ML estimates.

Sc6V4Co2Sn5C7 (#38) / ML-r2SCAN / predicted energy band gap: 0.00 eV
AsTeS2 (#1) / ML-r2SCAN+rVV10 / predicted energy band gap: 1.10 eV
SnSr3Ni (#36) / ML-r2SCAN+rVV10 / predicted energy band gap: 0.00 eV
ScVON (#25) / ML-r2SCAN / predicted energy band gap: 0.00 eV
Ru3TcO8 (#2) / ML-r2SCAN / predicted energy band gap: 0.00 eV
W2Au2Al7 (#121) / ML-r2SCAN / predicted energy band gap: 0.00 eV
Ta5C3 (#12) / ML-r2SCAN / predicted energy band gap: 0.00 eV
TbYCdF7 (#65) / ML-r2SCAN (remark: 4f levels left out) / predicted energy band gap: 0.00 eV
Pt3Au4 (C2/m) / ML-r2SCAN / predicted energy band gap: 0.00 eV
ZrMoGaAl (#47) / ML-r2SCAN / predicted energy band gap: 0.00 eV
AgBiSnS4 (Imma) / ML-r2SCAN+rVV10 / predicted energy band gap: 0.42 eV
Ca6Zr2SPa (#225) / ML-r2SCAN / predicted energy band gap: 0.00 eV
Ba5Re3O15Cl (#185) / ML-r2SCAN / predicted energy band gap: 3.13 eV
WPt12Ga3 (#8) / ML-r2SCAN / predicted energy band gap: 0.00 eV
Ba5Hf3O10(O2) (#10) / ML-r2SCAN+rVV10 / predicted energy band gap: 3.14 eV
Sc3I7Cl (#156) / ML-r2SCAN+rVV10 / predicted energy band gap: 0.00 eV